- Zr2NiAg3In2 [P3m1, trigonal]: ML-DFT (r2SCAN) bulk modulus divided by modulus of rigidity 2.81
- TiAl2Co4Sb2Au [P-3m1, trigonal]: ML-DFT (r2SCAN) bulk modulus divided by modulus of rigidity 2.24
- HfTiNi6 [P4/mmm, tetragonal]: ML-DFT (r2SCAN) bulk modulus divided by modulus of rigidity 2.03
- YNi3Ga9 [R32]: ML-DFT (r2SCAN) bulk modulus divided by modulus of rigidity 1.63
- Rb2S [P31m, trigonal]: ML-r2SCAN+rVV10 bulk modulus divided by modulus of rigidity 2.42
- YPd9Si2 [I41/amd, tetragonal]: ML-DFT (r2SCAN) bulk modulus divided by modulus of rigidity 3.05
- SrYMn2Si4 [Amm2, orthorhombic]: ML-DFT (r2SCAN) bulk modulus divided by modulus of rigidity 1.34
- Zr2AlGa2 [P4/mbm, tetragonal]: ML-DFT (r2SCAN) bulk modulus divided by modulus of rigidity 1.54